Estimates from a network trained on simulations for possibly hypothetical materials (not calculations)

formula & space group & system & theory & remark & result \\
\hline
BaSnSb2 & P4/nmm & - & ML-PBEsol + SOC & - & resistivity at 300 K 57 μΩ cm \\
Pb(001) on TaB(111) (CrB structure) & - & - & ML-r2SCAN+rVV10 & this method failed a lab check & work of separation 1.73 J/m² \\
Ir & Fm-3m, no. 225 & Fe in dilute solid solution & ML-r2SCAN & - & heat of solution from its element -0.38 eV \\
amorphous Si70Mo30 oxynitride with 46% N & - & - & ML-r2SCAN+rVV10 & a learned potential made the glass & density 3.67 g/cm³ \\
CsSc$_3$CO$_3$ & Pm-3m, no. 221 & - & ML-r2SCAN & - & predicted band gap 0.05 eV \\
Cu$_2$CdSnSeS$_3$ & Cm, no. 8 & point defect V$_{Cu}^{0}$, Cu-rich chemical potentials & ML-r2SCAN & - & formation energy 0.56 eV \\
CuBS$_2$ & I-42d, no. 122 & (332) slab & ML-RPBE & - & adsorption energy of CO by RPBE -0.55 eV \\
amorphous B55Fe45 oxide & - & - & ML-r2SCAN+rVV10 & a learned potential made the glass & density 3.29 g/cm³ \\